Estimates for ideal, clean interfaces

{"compound": "Fe(100) (Im-3m)/TbAs(100) (Fm-3m) interface", "method": "estimated r2SCAN+rVV10", "work of separation [J m-2]": 2.83}
{"compound": "P63/mmc C(0001) on Pm-3m Ti3InN(111)", "method": "estimated r2SCAN+rVV10", "work of separation [J m-2]": 1.53}
{"compound": "La(001)/VC(110) stack", "method": "estimated r2SCAN+rVV10", "remark": "this method has passed no lab check, and failed one on pairs that react", "work of separation [J m-2]": 3.63}
{"compound": "P6222 TaGe2(0001) on Pm-3m Pd3Sn(111)", "method": "estimated r2SCAN+rVV10", "work of separation [J m-2]": 3.01}